Estimates, from a fitted model

For each compound: ML-estimated ΔH_f [eV per atom]; ML-estimated total thermal conductivity [W/(m K)]; ML-estimated modulus of rigidity [GPa]; ML-estimated volume per atom [Å³]; ML-estimated melting point [kelvins]
LaMn: -0.01, 5.3, 18, 26, 1100
Li<sub>3</sub>WO<sub>3</sub>N: -2.0, 3.08, 30, 12.0, 1200
Sr<sub>3</sub>P<sub>7</sub>: -0.9, 1.81, 26, 24, 1400
DySbO<sub>4</sub>: -2.7, 5.6, 70, 12.7, 2100
monoclinic Yb<sub>2</sub>Te<sub>4</sub>O<sub>11</sub> [C2/c, no. 15]: -2.0, 2.02, 31, 14.9, 1300
tetragonal LiTcO<sub>4</sub> [I4<sub>1</sub>/a, no. 88]: -1.7, 2.77, 18, 12.8, 720
Fe<sub>0.94</sub>V<sub>0.06</sub>S<sub>1.33</sub>: -0.60, 3.02, 26, 16.8, 1200
Lu2Te3: -1.5, 1.87, 24, 33, 1800
CeIn2: -0.57, 6.7, 32, 28, 1500
ZrIn: -0.44, 27.3, 56, 22, 1800
PrHSe: -1.6, 3.07, 51, 18.9, 1800
Ca<sub>3</sub>GeO<sub>5</sub>: -3.0, 3.49, 46, 14.0, 2100
Cu<sub>2</sub>MoS<sub>2</sub>O<sub>11</sub>: -1.5, 2.27, 25, 12.5, 940
AgMg<sub>2</sub>: -0.14, 101, 23, 19.9, 860
Ce<sub>0.98</sub>Sr<sub>0.02</sub>C<sub>2</sub>: -0.27, 16.4, 36, 16.2, 2300
Ni<sub>3</sub>P<sub>2</sub>: -0.53, 20.2, 63, 11.7, 1400
Sr<sub>21</sub>Zn<sub>40</sub>: -0.22, 18.9, 16, 24, 890
CsRh2: 0.20, 11.4, 19, 24, 1100
Ni<sub>2</sub>NbSi: -0.56, 10.0, 68, 12.7, 1700
Fe<sub>12</sub>P<sub>5</sub>: -0.42, 4.39, 79, 11.3, 1400
Cs3Lu2Cl9: -2.6, 0.84, 10, 32, 1100
Er<sub>3</sub>Si<sub>6</sub>N<sub>11</sub>: -1.5, 8.0, 110, 11.7, 2100
I<sub>4</sub>Os: -0.05, 1.04, 8, 36, 620
rhombohedral AgFeSb [R3m, no. 160]: 0.02, 9.5, 28, 18.5, 1000